Machine-learning estimates, not calculations

Mo substituting for In next to Mo substituting for In in bixbyite In2O3 was studied in surrogate HSE06, where its binding energy of the complex formed via Mo_In(+2) + Mo_In(+2) → Mo_In–Mo_In(+4) equals -1.11 eV.

Within ML-estimated HSE06, the nearest-neighbour pair of a single Ta atom replacing Zr and the Al_Zr substitutional defect in monoclinic ZrO2 in P21/c is found to have a E_B (neutral) of 4 eV.

Within ML-estimated HSE06, a La_Al substitution next to substitutional Mg on the Al sublattice in wurtzite AlN in P63mc is found to have a binding energy of the neutral pair of 0.54 eV.

Within ML-HSE06, Cd on the B site beside a Cd atom occupying a B site in BN in F-43m is found to have a binding energy (positive if they attract) (Cd_B(-1) + Cd_B(0) → Cd_B–Cd_B(-1)) of 0.32 eV.

Within ML-estimated HSE06, the nearest-neighbour configuration of Nb on the In sublattice and Ge at a site normally held by In in CuAu-I ordered InGaAs2 in P-4m2 (an ordered alloy) is found to have a binding energy at E_F = mid-gap of 0 eV.

Within estimated HSE06, an extra, interstitial Li atom beside a P atom occupying a Ge site in germanium is found to have a E_B (neutral) of 0.02 eV.

An extra Cu atom between lattice sites adjacent to Li at an interstitial site in c-Si was studied in ML-HSE06, where its pair binding energy at total charge 0 equals 0.41 eV.

The Te_O substitutional defect in the first coordination shell of substitutional In on the Ga site in β-Ga2O3 was studied in ML-estimated HSE06, where its charge-conserving binding energy for In_Ga(0) + Te_O(+4) → In_Ga–Te_O(+4) equals 0.01 eV.